Machine-learning estimates, not calculations

Si, F–Se defect pair ($\mathrm{F_{Si}}$–$\mathrm{Se_{Si}}$)
functional: ML-predicted hybrid DFT (HSE06)
pair binding energy for ($\mathrm{F_{Si}}$–$\mathrm{Se_{Si}}$)′ formed from $\mathrm{F_{Si}}$′ + $\mathrm{Se_{Si}}^{×}$ (positive = bound): 2.53 eV

beta-Ga$_2$O$_3$, Ba–Zr defect pair ($\mathrm{Ba_{Ga}}$–$\mathrm{Zr_{Ga}}$)
functional: ML-estimated hybrid DFT (HSE06)
pair binding energy for E$_F$ at the CBM (positive = bound): 0.53 eV

monoclinic ZrO$_2$ (space group P2$_1$/c), Cl–Hf defect pair ($\mathrm{Cl_{O}}$–$\mathrm{Hf_{Zr}}$)
functional: ML-estimated hybrid DFT (HSE06)
pair binding energy for E$_F$ at midgap (positive = bound): 0 eV

HfO$_2$ (space group Pca2$_1$), C–Cr defect pair ($\mathrm{C_{O}}$–$\mathrm{Cr_{i}}$)
functional: surrogate hybrid DFT (HSE06)
pair binding energy for ($\mathrm{C_{O}}$–$\mathrm{Cr_{i}}$)$^{••••••}$ formed from $\mathrm{C_{O}}^{••••}$ + $\mathrm{Cr_{i}}^{••}$ (positive = bound): -0.25 eV

AlN, Re–N defect pair ($\mathrm{Re_{Al}}$–$\mathrm{N_{i}}$)
functional: ML-estimated hybrid DFT (HSE06)
pair binding energy for neutral defects (positive = bound): 2.89 eV

theta-Al2O3 (space group C2/m), Sn on Al's site next to interstitial Ni
functional: surrogate hybrid DFT (HSE06)
pair binding energy for ($\mathrm{Sn_{Al}}$–$\mathrm{Ni_{i}}$)$^{•}$ formed from $\mathrm{Sn_{Al}}^{•}$ + $\mathrm{Ni_{i}}^{×}$ (positive = bound): 0.58 eV

2H-MoS$_2$ (space group P6$_3$/mmc), C–Si defect pair ($\mathrm{C_{S}}$–$\mathrm{Si_{Mo}}$)
functional: ML-hybrid DFT (HSE06)
pair binding energy for neutral defects (positive = bound): 0.81 eV

4H-SiC (space group P6$_3$mc), Ag–S defect pair ($\mathrm{Ag_{C}}$–$\mathrm{S_{Si}}$)
functional: ML-predicted hybrid DFT (HSE06)
pair binding energy for ($\mathrm{Ag_{C}}$–$\mathrm{S_{Si}}$)$^{•}$ formed from $\mathrm{Ag_{C}}$′ + $\mathrm{S_{Si}}^{••}$ (positive = bound): 2.79 eV

beta-Si$_3$N$_4$, B–Si defect pair ($\mathrm{B_{Si}}$–$\mathrm{Si_{i}}$)
functional: surrogate hybrid DFT (HSE06)
pair binding energy for ($\mathrm{B_{Si}}$–$\mathrm{Si_{i}}$)$^{•}$ formed from $\mathrm{B_{Si}}$′ + $\mathrm{Si_{i}}^{••}$ (positive = bound): 3.16 eV

GaN, Be–Y defect pair ($\mathrm{Be_{Ga}}$–$\mathrm{Y_{Ga}}$)
functional: ML-predicted hybrid DFT (HSE06)
pair binding energy for ($\mathrm{Be_{Ga}}$–$\mathrm{Y_{Ga}}$)′ formed from $\mathrm{Be_{Ga}}$′ + $\mathrm{Y_{Ga}}^{×}$ (positive = bound): 0.2 eV

h-BN, B–Na defect pair ($\mathrm{B_{N}}$–$\mathrm{Na_{B}}$)
functional: estimated hybrid DFT (HSE06)
pair binding energy for ($\mathrm{B_{N}}$–$\mathrm{Na_{B}}$)$^{•••}$ formed from $\mathrm{B_{N}}^{•}$ + $\mathrm{Na_{B}}^{×}$ + 2 h⁺ (positive = bound): 6.46 eV

quartz (SiO$_2$) (space group P3$_2$21), Se–Zn defect pair ($\mathrm{Se_{O}}$–$\mathrm{Zn_{Si}}$)
functional: ML-predicted hybrid DFT (HSE06)
pair binding energy for ($\mathrm{Se_{O}}$–$\mathrm{Zn_{Si}}$)′ formed from $\mathrm{Se_{O}}^{×}$ + $\mathrm{Zn_{Si}}$′ (positive = bound): 2.5 eV

InGaZnO$_4$ (space group P2/m), As–vacancy defect pair ($\mathrm{As_{Zn}}$–$\mathrm{Vac_{In}}$), ordered alloy phase
functional: estimated hybrid DFT (HSE06)
pair binding energy for neutral defects (positive = bound): 5.36 eV